Estimated by a model fitted to DFT

ML-predicted HSE06 gives Ag_{Hf}-Nb_{Hf} in baddeleyite-type HfO2 (remark: shallow levels aren't counted) a double acceptor level (-/2-) above E_v of 1.78 eV. ML-predicted HSE06 predicts that Sc on Si's site next to Sn on Si's site in 4H-SiC in P63mc (remark: shallow levels aren't counted) has an acceptor level (0/-) below E_c of 2.61 eV. estimated HSE06 predicts that P_{Ga}-Ta_{Ga} in alpha-GaN has an association energy for E_F at the VBM (positive means attraction) of -1.61 eV. ML-predicted HSE06 predicts that O_{Al}-O_{i} in corundum (Al2O3) has an association energy for neutral defects (positive means attraction) of 2.26 eV. surrogate HSE06 gives C_{O}-Y_{Si} in quartz (SiO2) in P3221, no. 154 (remark: shallow levels aren't counted) a double acceptor level (-/2-) above E_v of 5.83 eV. ML-predicted HSE06 predicts that Fe_{Al}-V_{N} in wurtzite AlN (remark: shallow levels aren't counted) has a donor level (+/0) below E_c of 3.43 eV. ML-HSE06 predicts that Sb_{Hf}-V_{O} in ZrHfO4 in Pc, no. 7 (an ordered alloy) (remark: shallow levels aren't counted) has a transition level (+/-) above E_v of 4.19 eV.